Surrogate-model predictions

surrogate HSE06 run on wurtzite GaN (P63mc), B-on-Ga substitution with the Sb_Ga substitutional defect as its nearest neighbour finished: defect-pair binding energy for B_Ga(0) + Sb_Ga(+2) + 2 e⁻ → B_Ga–Sb_Ga(0) = 0.23 eV
ML-predicted HSE06 run on α-quartz SiO2 (P3221), V_Si-Cu_i pair finished: pair binding energy for a Fermi level at mid-gap = 4.48 eV
ML-HSE06 run on diamond cubic silicon, vanadium in an interstitial position adjacent to C in an interstitial position finished: pairing energy (neutral pair from neutral constituents, energy released on pairing) = 2.29 eV
ML-predicted HSE06 run on rutile TiO2, Zn_Ti substitutional defect paired with substitutional Al on the Ti site at nearest-neighbour distance finished: binding energy (positive if they attract) (between neutral defects) = 0.61 eV
estimated HSE06 run on ferroelectric orthorhombic HfO2, complex of one Ta atom in place of a host Hf atom and substitutional Ca on the Hf site at nearest-neighbour separation finished: complex binding energy with E_F at mid-gap = 0.51 eV
ML-predicted HSE06 run on tetragonal SnO, H_i defect adjacent to W occupying one Sn site finished: binding energy for all-neutral constituents = 0.31 eV
surrogate HSE06 run on 4H-SiC (P63mc), nearest-neighbor pair of K substituting for Si and substitutional F on the C sublattice finished: binding energy of the pair in charge state 0 = 4.61 eV
surrogate HSE06 run on zinc-blende GaAs (F-43m), Co interstitial in the first coordination shell of Si at a site normally held by Ga finished: binding energy (positive if they attract) (between neutral defects) = -0.2 eV